# Approximate values from a learned model for known or invented materials (not simulated directly)

With ML-r²SCAN, we obtain for Rb4Tl2TeI2F20 [Cmc21] a shear modulus of 7.4 GPa.
With ML-r²SCAN, we obtain for tetragonal Ba2TeO5 [I4mm, No. 107] a formation energy per atom of -2.22 eV/atom.
Calculations on tetragonal Zr2Ni2InSb [I-42d, No. 122] with ML-r²SCAN (remark: without LO-TO splitting) yield a highest Γ-point phonon frequency of 236 cm-1.
Calculations on AlH13C17N7F2 [P1] with ML-r2SCAN+rVV10 yield a K0 of 16.3 GPa.
Calculations on tetragonal Ca2Cu3ZnAl4 [P-4m2, No. 115] with ML-r²SCAN yield a formation energy per atom of -0.28 eV/atom.
Calculations on SnS monolayer in contact with TiTe2 with ML-r2SCAN+rVV10 yield a rigid work of separation of 0.33 J/m2.
With an ML model of a dielectric-dependent hybrid with spin–orbit coupling, we obtain for the β-AlxIn1−xGaO3 (x = 0.5)/β-Al1.25In0.5Ga0.25O3 heterojunction, (−201) orientation, at the in-plane lattice constant of β-Ga2O3 (remark: this method failed a lab check) a valence band offset Ev(β-Al0.5In0.5GaO3) − Ev(β-Al1.25In0.5Ga0.25O3) of 0.32 eV.
Calculations on Sb at the Se position (Sb_Se) in tetragonal AgLa3As2Se2 [P-4m2, No. 115] with ML-r2SCAN+rVV10 with HSE06 band edges (remark: further charges may be stable) yield a (-/0) defect level above the top of the valence band of 0.14 eV.